* tetragonal Al2Be3Na8P8Si [P42/mmc, No. 131]: ML-r²SCAN+rVV10 (remark: without LO-TO splitting) highest zone-center phonon 627 cm-1
* monoclinic F9NO2SiTi [C2/c, No. 15]: ML-DFT-r2SCAN (remark: without LO-TO splitting) highest zone-center phonon 1945 cm-1
* Rb2Mg3Se4 [Ibam]: ML-r²SCANh (remark: without LO-TO splitting) highest zone-center phonon 353 cm-1
* rhombohedral MnO12PtS3 [R3c, No. 161]: ML-r²SCAN+U (remark: without LO-TO splitting) highest zone-center phonon 1321 cm-1
* triclinic BCa2ClN2 [P-1, No. 2]: ML-DFT-r2SCAN (remark: without LO-TO splitting) highest zone-center phonon 1737 cm-1
* CaSeO4 [Pa-3]: ML-DFT-r2SCAN (remark: without LO-TO splitting) highest zone-center phonon 925 cm-1
* monoclinic C8H20NiO8 [C2/m, No. 12]: ML-r²SCAN+rVV10 (remark: without LO-TO splitting) highest zone-center phonon 3273 cm-1
* Ra6PtRu2O12Br2 [P-3m1]: ML-DFT-r2SCAN (remark: without LO-TO splitting) highest zone-center phonon 765 cm-1
* monoclinic B15Ba2F9O21Sr [P21, No. 4]: ML-DFT-r2SCAN (remark: without LO-TO splitting) highest zone-center phonon 1538 cm-1
* Tl4ZrMn2O8 [C2/m]: ML-r²SCANh (remark: without LO-TO splitting) highest zone-center phonon 676 cm-1
* monoclinic CrFeO8P2 [P21/m, No. 11]: ML-r²SCAN+U (remark: without LO-TO splitting) highest zone-center phonon 1224 cm-1
* orthorhombic S3Sr [Aea2, No. 41]: ML-r²SCAN+rVV10 (remark: without LO-TO splitting) highest zone-center phonon 482 cm-1